Surrogate-model predictions

| crystal | functional | ideal work of separation (W_sep) [J m-2] |
|---|---|---|
| HfRu(100)/zirconium dodecaboride (100) interface | ML-r²SCAN+rVV10 | 4.82 |
| BiTi8O7(010)/iron rhodium (100) interface | ML-r²SCAN+rVV10 | 2.39 |